{"compound": "amorphous Si-Ta-O-N (cation ratio Si:Ta = 65:35, N/(N+O) = 0.17)", "method": "an ML model of a learned potential", "mass per unit volume [g/cm3]": 4.15}
{"compound": "Mn4ZnInC2", "space_group": "P-6m2, #187", "method": "ML-r2SCAN", "unscreened plasma frequency ω_p from the r²SCAN functional [eV]": 2.37}
{"compound": "Sr3Al2O6", "space_group": "Pa-3, #205", "method": "ML-r2SCAN+rVV10", "B_0 [GPa]": 98}
{"compound": "amorphous Ga–Si–Te–S (7 at.% Ga, 16 at.% Si, 43 at.% Te and 34 at.% S)", "method": "an ML model of a learned potential", "mass per unit volume [g/cm3]": 3.81}
{"compound": "ZrSiS/WSe2 monolayer junction", "method": "ML-r2SCAN+rVV10 with HSE06 band edges", "remark": "this method failed a lab check", "Schottky barrier Φ_n [eV]": 1.35}
{"compound": "amorphous AlSiYOx (Al:Si:Y = 53:24:23)", "method": "ML-r2SCAN+rVV10", "remark": "a learned potential made the glass", "formation energy per atom (E_form) [eV atom⁻¹]": -3.31}
{"compound": "H5C4BrN2O5", "space_group": "Cmc21", "method": "ML-r2SCAN", "hole mass [m_e]": 5.0}
{"compound": "(021)-oriented YPdHf2 surface", "space_group": "Cmcm, #63", "method": "ML-r2SCAN", "WF [eV]": 3.38}
{"compound": "BiBO3", "space_group": "P2_1/c, #14", "method": "ML-r2SCAN, quasi-harmonic to first order", "α_V/3 at room temperature (r2SCAN) [×10⁻⁶ K⁻¹]": 8.0}
{"compound": "Ca2CuZn2P3", "space_group": "P6_3/mmc, #194", "system": "Ni_Cu center, in the growth regime where the defect forms most readily", "method": "ML-r2SCAN with HSE06 band edges", "remark": "further charges may be stable", "midgap formation energy [eV]": 0.42}
{"compound": "cubic Rb3AuO(110) grown on orthorhombic GeSe(001)", "method": "ML-r2SCAN+rVV10", "remark": "this method failed a lab check", "W_sep [J m⁻²]": 0.39}
{"compound": "SrLaMnBiO6", "space_group": "Pc, #7", "method": "ML-r2SCAN+U", "electron band mass [m_e]": 0.89}
{"compound": "NiGe/CdZnTe2(110) interface", "method": "ML-r2SCAN", "interfacial energy γ [J m⁻²]": 1.14}
{"compound": "β-(Al0.625Ga0.375)2O3/β-(Al0.375Ga0.625)2O3 heterojunction, strained to β-Ga2O3 (001)", "method": "an ML model of a dielectric-dependent hybrid + SOC", "remark": "this method failed a lab check", "hole barrier from β-Al1.25Ga0.75O3 into β-Al0.75Ga1.25O3 [eV]": -0.14}
{"compound": "FeCo7Rh2", "space_group": "P-1, #2", "method": "ML-r2SCAN", "plasma frequency [eV]": 5.25}
{"compound": "(100)-oriented Ca2C surface", "space_group": "Pnma, #62", "system": "from the bulk band edges", "method": "ML-HSE06", "E_vac − E_VBM [eV]": 2.62}
{"compound": "Fe9(AsO4)8", "space_group": "P-1", "method": "ML-r2SCAN+U", "predicted band gap [eV]": 0.99}
{"compound": "Ga3Sn5", "space_group": "P4/mmm, #123", "method": "ML-r2SCAN", "unscreened plasma frequency ω_p from the r²SCAN functional [eV]": 9.34}
{"compound": "Ge6PdSn", "space_group": "Amm2, #38", "method": "ML-r2SCAN", "rigidity modulus [GPa]": 35.2}
{"compound": "HoInS3", "space_group": "Cmc2_1, #36", "system": "Sc_Ho center", "method": "ML-r2SCAN+rVV10 with HSE06 band edges", "remark": "further charges may be stable; 4f levels left out", "transition level ε(+1/0) measured from the VBM [eV]": 0.01}
{"compound": "tetragonal Sr2TiO4(001)/rhombohedral NaTlO2(10-14) heterointerface", "method": "ML-r2SCAN+rVV10 with HSE06 band edges", "hole barrier from Sr2TiO4 into NaTlO2 [eV]": 0.25}
{"compound": "(31-3)-oriented CuCd2InSb4 surface", "space_group": "Cm, #8", "method": "ML-RPBE", "surface energy γ [J m⁻²]": 0.18}
{"compound": "Y3Rh2Pd3", "space_group": "P-62m", "method": "ML-r2SCAN", "B_0 [GPa]": 117}
{"compound": "ThSnTeO6", "space_group": "P312, #149", "method": "ML-r2SCAN", "high-frequency dielectric constant": 4.65}